Values estimated by a neural network for known or invented materials (not simulated directly):

crystal & space group & theory & result \\
\hline
LaAuGe$_3$ & I4mm & ML-DFT (r2SCAN) & plasma energy 4.98 eV \\
SrCoF$_4$ & Cmc2$_1$ & ML-DFT (r2SCAN) & modulus of rigidity 26.7 GPa \\
scheelite-type LiYF$_4$ (101)–Ti (0001) interface & - & ML-r2SCAN+rVV10 with HSE06 band edges & Schottky barrier height for electrons 3.10 eV \\
Yb3Si5 on BeTe(001) & - & ML-DFT (r2SCAN) & areal energy density of the interface 0.03 J m⁻² \\